Machine-learning estimates:

ML-r2SCAN with HSE06 band edges predicts that a Sb atom occupying a Sn lattice site (Sb_{Sn}) in Ag2BeSnS4 (space group I-4) (at the chemical potential limit most favorable to the defect) (remark: further charges may be stable) has a formation energy with Fermi level in mid gap of 0.79 eV.
an ML model of the study of a defect (r2SCAN, against HSE06's band edges) gives a Pd atom occupying an Ag lattice site (Pd_{Ag}) in Ag2GeTeS2 (space group Cmc21) (remark: further charges may be stable) a defect's formation energy in mid-gap, under the growth that favours it of 1.02 eV.